# Output of a DFT surrogate for known or invented materials (not simulated directly)

* AsIrLi (F-43m): ML-r2SCAN interband ε2 (5 eV) 5.98
* InSc₂Ta₂ (Cmmm): ML-r2SCAN interband ε2 (5 eV) 9.5
* AsOs₈Pd₃ (C2/m): ML-r2SCAN interband ε2 (5 eV) 9.6
* Ca2Ni9O13 (Pm): ML-r²SCAN+U interband ε2 (5 eV) 2.96
* Ti5Si3Ge (I4/mmm): ML-r2SCAN interband ε2 (5 eV) 11.5
* Zr6RhIn5 (Immm): ML-r2SCAN interband ε2 (5 eV) 11.1
* AgLa₂Rh (R-3m): ML-r2SCAN interband ε2 (5 eV) 6.32
* Al₈Co₄LaPr₃ (Cm): ML-r2SCAN interband ε2 (5 eV) 8.7
* SrV6S8 (R-3): ML-r2SCAN interband ε2 (5 eV) 8.6
* RuTa₈Zn₂ (C2/m): ML-r2SCAN interband ε2 (5 eV) 12.7
* Fe₅Mo₂Rh₅ (C2/m): ML-r2SCAN interband ε2 (5 eV) 8.06
* Au₄MgSc₂Sr (R-3m): ML-r2SCAN interband ε2 (5 eV) 5.92
* molybdenum tetraphosphide (MoP₄) (C2/c): ML-r2SCAN interband ε2 (5 eV) 18.9
* Co₃Si₄ (Ccce): ML-r2SCAN interband ε2 (5 eV) 13.9
* CDy₃Pb (Pm-3m): ML-r2SCAN interband ε2 (5 eV) 8.23
* C₃Co₃Er₂Zr₃ (P4/mbm): ML-r2SCAN interband ε2 (5 eV) 7.99
* AuBi₈La₄Pt₂ (R-3m): ML-r²SCAN+rVV10 interband ε2 (5 eV) 7.69
* Mg₃O₄Sc (Pm-3m): ML-r2SCAN interband ε2 (5 eV) 0.796
* Co₃Pt₁₅Sn₂Ti₂Zr₃ (Imma): ML-r2SCAN interband ε2 (5 eV) 9.3
* DyMn₂Si₂ (I4/mmm): ML-r2SCAN interband ε2 (5 eV) 8.9
* Sr2YBiC (P4/mmm): ML-r²SCAN+rVV10 interband ε2 (5 eV) 6.41
* OSc₃Ta (Cmcm): ML-r2SCAN interband ε2 (5 eV) 6.36
* CoIrY (Imma): ML-r2SCAN interband ε2 (5 eV) 8.17
* BiC₃Ga₄ (Amm2): ML-r²SCAN+rVV10 interband ε2 (5 eV) 9.8
* Al₃SbY₄ (I4/mmm): ML-r²SCAN+rVV10 interband ε2 (5 eV) 5.94
* AgPdRu₃Y₂ (P6₃/mmc): ML-r²SCAN+rVV10 interband ε2 (5 eV) 7.20
* Sm2Zr5Pd3Pt12 (C2/m): ML-r2SCAN interband ε2 (5 eV) 10.6
* InRu₂ScZr₂ (Cmcm): ML-r2SCAN interband ε2 (5 eV) 10.7
* Ir₉NiRu₂ (P4/mmm): ML-r2SCAN interband ε2 (5 eV) 6.41
* CrMg₃Ni₂Si₄ (P-3m1): ML-r2SCAN interband ε2 (5 eV) 9.8
* Hf16Fe7Cu2SnRh7 (Amm2): ML-r2SCAN interband ε2 (5 eV) 12.0
* Au₅Ca₃GaIr₂Zn₃ (Amm2): ML-r2SCAN interband ε2 (5 eV) 5.19